Calculated results with some random noise added

formula, case, theory, +1/-1 thermodynamic level (from VBM) [eV]
4H-SiC, N_i defect and S on the C sublattice on neighbouring sites, approximate HSE06, 3.13